Estimates, from a fitted model

For each compound: ML-estimated static dielectric constant; ML-estimated formation enthalpy [eV/atom]
Ba₂GdNb₀.₉Ta₀.₁Ce₀.₀₁₈O₆.₀₄: 43.4 -3.4
Be₀.₃₁Mg₀.₆₉O: 9.5 -3.1
CoSi₂PbSeO₉: 10.4 -1.9
TaCu₂ScO₆: 20.9 -2.4
InAlCe₄TeO₁₂: 17.5 -3.1
Mg2CoSi2O7: 7.1 -2.9
V₄CaNa₂S₁₂: 10.5 -1.1
LiNa₂Rb₃TeO₆: 9.1 -1.8
Na1.36Ag0.64MoSe4: 11.4 -0.61
Na1.77Ag0.23MoO4: 7.4 -2.0
SnMgEu₂O₆: 16.7 -3.0
ZnTiGe₃O₉: 10.9 -2.2
Sr₀.₀₁Ba₁.₉₉YbNbCe₀.₀₁₈O₆.₀₄: 34.6 -3.5
HoGeNbO₆: 18.7 -2.9
Ba1.2Sr0.8HoNbCe0.018O6.036: 35.8 -3.4
NaBC [P6₃/mmc]: 13.2 -0.28